Estimates for ideal, clean interfaces

We ran ML-estimated r2SCAN+rVV10 on P4/mmm MnPd(101) on C2/m CoGe(100) and found that its ideal work of separation is 3 J m-2. We ran ML-estimated r2SCAN+rVV10 on a Sr(001)/CaWO4(001) stack (remark: this method failed a lab check: a work of adhesion's change between two substrates) and found that its ideal work of separation is 1 J m-2.